Estimates, from a fitted model

For each compound: ML-estimated lattice thermal conductivity [W/(m K)]; ML-estimated average volume per atom [Å³]; ML-estimated tensile modulus [GPa]; ML-estimated characteristic Debye temperature [K]
GeAsS (Pnna) 3.47 24 43.7 227
diyttrium triselenide (Y2Se3) (No. 11) 2.68 28 66 245
NdTiV11 9.9 15.5 110 327
LiNiP 4.75 12.9 115 412
MnYH3 8.3 10.0 147 496
Yb0.94Sb12.07Fe3.92Os0.08 1.22 22 130 287
Li2MgGe 2.55 16.8 81 463
CrSiSe3 3.35 22 55 262
EuCuAsS4 1.56 22 51 236
BeSnP2 27.9 19.7 125 441
Te3Ir 6.3 25 134 242
CaMg2Sn2 3.16 26 60 281
CuBiSeSb0.25As0.75 1.04 24 51 182
Cd2YGaTe5 0.80 31 41.7 174
ZnBiSe2S 1.21 25 51 192
GeVFe2 (Fm-3m) 15.0 11.8 245 474
MoSeO 25.2 15.9 112 317
Ba(NAs2)2 2.01 22 51 223
CeZrSb 4.84 27 90 217
Rb2TiSe3 0.74 32 27.0 162
Si3Ru 8.9 14.0 246 553
Nb0.7912Ta0.0688NiSb 3.69 18.2 157 310
AgAs2 (No. 14) 0.68 21 63 214
Zr0.08Nb0.72CoSb (No. 216) 3.29 17.7 184 361